Surrogate-model predictions

Formula & Theory & Remark & Work of separation [J/m²] \\
\hline
cubic Nb$_{3}$Ge (111)/hexagonal Si$_{3}$N$_{4}$ (0001) stack & surrogate r2SCAN+rVV10 & this method failed a lab check: work of separation & 3.52 \\
C2/c LuNbO4(110) on P21/c Ag2SiS3(001) & surrogate r2SCAN+rVV10 & - & 0.68 \\
P-3m1 TiSe2(0001) on I41md TaAs(001) & surrogate r2SCAN+rVV10 & - & 2 \\
orthorhombic ScSi (111)/rhombohedral RbTbSe$_{2}$ (10$\bar{1}$1) stack & surrogate r2SCAN+rVV10 & this method failed a lab check: work of separation & 0.64 \\
trigonal TiTe$_{2}$ (0001)/hexagonal YCu$_{5}$ (0001) stack & surrogate r2SCAN+rVV10 & - & 1.48 \\
rhombohedral MoB$_{2}$ (10$\bar{1}$1)/tetragonal BAsO$_{4}$ (100) stack & surrogate r2SCAN+rVV10 & this method failed a lab check: work of separation & 2.61 \\
orthorhombic PdF$_{4}$ (110)/cubic Co$_{3}$O$_{4}$ (111) stack & surrogate r2SCAN+rVV10 & - & 1.89 \\
tetragonal PdHg (111)/cubic SrZrO$_{3}$ (110) stack & surrogate r2SCAN+rVV10 & this method failed a lab check: work of separation & 0.94 \\